Machine-learning estimates, not calculations

With ML-estimated r2SCAN+rVV10, we obtain for a rhombohedral Sb (0001)/bcc V (100) junction a work of separation of 2.47 J m-2.
With ML-estimated r2SCAN+rVV10, we obtain for a cubic Si (100)/fluorite ThO$_{2}$ (110) junction a work of separation of 1.38 J m-2.
With ML-estimated r2SCAN+rVV10, we obtain for an orthorhombic HfTe$_{5}$ (010)/trigonal La$_{2}$O$_{3}$ (0001) junction (remark: this method failed a lab check: work of separation) a work of separation of 0.31 J m-2.
With ML-estimated r2SCAN+rVV10, we obtain for a L12 Ni$_{3}$Si (110)/hexagonal Dy (10-11) junction a work of separation of 4.12 J m-2.
With ML-estimated r2SCAN+rVV10, we obtain for a hexagonal Nb$_{2}$AlC (0001)/tetragonal TiAl$_{3}$ (001) junction a work of separation of 4.62 J m-2.
Calculations on an orthorhombic SrSn (111)/scheelite CaWO$_{4}$ (101) junction with ML-estimated r2SCAN+rVV10 (remark: this method failed a lab check: work of separation) yield a work of separation of 0.61 J m-2.
Calculations on a γ′-Cu$_{3}$Al (001)/trigonal Ni$_{2}$In$_{3}$ (0001) junction with ML-estimated r2SCAN+rVV10 yield a work of separation of 2.14 J m-2.
With ML-estimated r2SCAN+rVV10, we obtain for a tetragonal Nb$_{5}$Se$_{4}$ (110)/hexagonal TiSe (10-10) junction a work of separation of 1.15 J m-2.
Calculations on a bcc Cs (111)/rhombohedral Ga$_{2}$O$_{3}$ (0001) junction with ML-estimated r2SCAN+rVV10 (remark: this method failed a lab check: work of separation) yield a work of separation of 1.41 J m-2.
With ML-estimated r2SCAN+rVV10, we obtain for a tetragonal Y$_{2}$BiO$_{2}$ (103)/hexagonal BaAgP (0001) junction (remark: this method failed a lab check: work of separation) a work of separation of 0.51 J m-2.
With ML-estimated r2SCAN+rVV10, we obtain for a cubic TiC (100)/orthorhombic BaAg$_{2}$ (112) junction a work of separation of 1.45 J m-2.
With ML-estimated r2SCAN+rVV10, we obtain for a tetragonal TaMoN (001)/bcc Ta (110) junction a work of separation of 2.94 J m-2.
Calculations on a cubic TiN (100)/tetragonal Cs$_{2}$HgO$_{2}$ (101) junction with ML-estimated r2SCAN+rVV10 (remark: this method failed a lab check: work of separation) yield a work of separation of 0.65 J m-2.
Calculations on BaSO$_{4}$ (100) (baryte type) with a Mg (0001) overlayer with ML-estimated r2SCAN+rVV10 (remark: this method failed a lab check: a work of adhesion's change between two substrates) yield a work of separation of 0.64 J m-2.
Calculations on a B2 HoRh (111)/tetragonal CuAl$_{2}$ (110) junction with ML-estimated r2SCAN+rVV10 yield a work of separation of 3.87 J m-2.
With ML-estimated r2SCAN+rVV10, we obtain for a tetragonal CuGaSe$_{2}$ (110)/orthorhombic Na$_{2}$PtO$_{2}$ (001) junction a work of separation of 0.37 J m-2.
Calculations on a D022 NbGa$_{3}$ (101)/cubic BaO (100) junction with ML-estimated r2SCAN+rVV10 (remark: this method failed a lab check: work of separation) yield a work of separation of 0.97 J m-2.
With ML-estimated r2SCAN+rVV10, we obtain for a cubic RuAl (110)/hexagonal PtSb (10-11) junction a work of separation of 2.77 J m-2.
With ML-estimated r2SCAN+rVV10, we obtain for a hexagonal NbSi$_{2}$ (10-10)/fcc Pt (111) junction a work of separation of 4.54 J m-2.
With ML-estimated r2SCAN+rVV10, we obtain for a cubic ZrRh$_{3}$ (100)/orthorhombic SiSe$_{2}$ (010) junction (remark: this method failed a lab check: work of separation) a work of separation of 2.52 J m-2.
Calculations on HfGeO$_{4}$ (001) (scheelite type) with a Ce (001) overlayer with ML-estimated r2SCAN+rVV10 (remark: this method failed a lab check: a work of adhesion's change between two substrates) yield a work of separation of 2.89 J m-2.
Calculations on an orthorhombic Nb$_{2}$B$_{3}$ (010)/CaFe2O4-type SrIn$_{2}$O$_{4}$ (001) junction with ML-estimated r2SCAN+rVV10 (remark: this method failed a lab check: work of separation) yield a work of separation of 2.34 J m-2.
Calculations on a hexagonal Hf (0001)/orthorhombic RuGa$_{2}$ (010) junction with ML-estimated r2SCAN+rVV10 (remark: this method failed a lab check: work of separation) yield a work of separation of 3.86 J m-2.
With ML-estimated r2SCAN+rVV10, we obtain for a cubic LiZn (100)/cubic SrSe (100) junction (remark: this method failed a lab check: work of separation) a work of separation of 0.73 J m-2.
With ML-estimated r2SCAN+rVV10, we obtain for a bcc Mo (100)/cubic LaMg (110) junction a work of separation of 2.95 J m-2.
Calculations on a cubic CaS (100)/rhombohedral NaErS$_{2}$ (10-14) junction with ML-estimated r2SCAN+rVV10 yield a work of separation of 1.16 J m-2.
Calculations on a tetragonal TaO$_{2}$ (100)/hexagonal CdSe (0001)A junction with ML-estimated r2SCAN+rVV10 (remark: this method failed a lab check: work of separation) yield a work of separation of 1.03 J m-2.
With ML-estimated r2SCAN+rVV10, we obtain for P63mc InN(10-10) on Immm Sr2PdO3(001) a work of separation of 1.19 J m-2.
Calculations on a cubic Fe (100)/tetragonal Ba$_{3}$In$_{2}$O$_{6}$ (001) junction with ML-estimated r2SCAN+rVV10 (remark: this method failed a lab check: work of separation) yield a work of separation of 0.84 J m-2.
With ML-estimated r2SCAN+rVV10, we obtain for a marcasite-type NiSb$_{2}$ (010)/hexagonal TiSe (10-10) junction a work of separation of 0.68 J m-2.
Calculations on a cubic La (100)/half-Heusler VFeSb (100) junction with ML-estimated r2SCAN+rVV10 (remark: this method failed a lab check: work of separation) yield a work of separation of 2.67 J m-2.
With ML-estimated r2SCAN+rVV10, we obtain for a L12 Ni$_{3}$Si (110)/rhombohedral GaF$_{3}$ (10-14) junction (remark: this method failed a lab check: work of separation) a work of separation of 1.32 J m-2.